Learned estimates of DFT results for possibly hypothetical materials (not calculations)

Crystal & Space group & Functional & Estimated band gap [eV] \\
\hline
monoclinic Sc$_{3}$Cu$_{2}$Au$_{4}$ & No. 12 & ML-DFT-r2SCAN & 0.0 \\